Approximate values from a learned model for real and hypothetical materials (not first-principles results).

Formula  Space group  Case  Method  Result
TiO₂ (titanium(IV) oxide)  Pna2₁, orthorhombic  (010) slab, from the bulk band edges  ML-hybrid DFT (HSE06)  valence band maximum below the vacuum level 8.93 eV
Ga₆Ba₂O₁₁  Pnnm, orthorhombic  -  ML-DFT (r2SCAN)  effective hole mass 9.9 m_e